These calculated values have been blurred a little, so none is exact.

For a Gd₃Si₅/SiGe(110) stack (remark: 4f levels left out), the hole injection barrier expected from approximate r²SCAN with HSE06 band edges is about -0.28 eV.
In the case of a HfRh₃/diamond(001) stack (remark: this method failed its lab check), the hole injection barrier from approximate r²SCAN with HSE06 band edges is about 0.59 eV.
Density functional theory with approximate r²SCAN+rVV10 with HSE06 band edges puts the hole injection barrier for GeSe monolayer/Ti(0001) (remark: the sheet didn't stay whole; this method failed a lab check: a barrier's change between two contacts, against spectra) at 0.79 eV.
We consider Ti3Sb on amorphous HfSiO4 (remark: a learned potential made the glass; doubtful), for which the approximate r²SCAN with HSE06 band edges hole injection barrier is about 5.02 eV.
The table lists the approximate r²SCAN with HSE06 band edges hole injection barrier for largely disordered BeNb on amorphous HfSiO4 (remark: a learned potential made the glass; doubtful) as about 5.12 eV.
With the approximate r²SCAN with HSE06 band edges functional, the hole injection barrier for a Pt/H-terminated diamond(001) stack (remark: this method failed its lab check) works out to about -0.2 eV.
Here the hole injection barrier for a V₃Rh/InGaAs₂(001) stack (remark: this method failed its lab check) is given by approximate r²SCAN with HSE06 band edges as 0.23 eV.
With exchange and correlation described by approximate r²SCAN+rVV10 with HSE06 band edges, the hole injection barrier for Pm-3m VRh3(110) on F-43m GaP(110) (remark: this method failed a lab check: a barrier's change between two metals on one substrate) is about 0.58 eV.
The hole injection barrier that approximate r²SCAN+rVV10 with HSE06 band edges assigns to Ta₃B₂(100) on top of Ag₂GeS₃(110) (remark: this method failed a lab check: a barrier's change between two metals on one substrate) is about 1.47 eV.
Q: What is the approximate r²SCAN with HSE06 band edges hole injection barrier for a VPt₂/AlN(10-10) stack (remark: this method failed its lab check)? A: 3.1 eV.
Note on the NbY–a-SiO₂ interface (remark: a learned potential made the glass; doubtful): hole injection barrier with approximate r²SCAN with HSE06 band edges is about 6.2 eV.
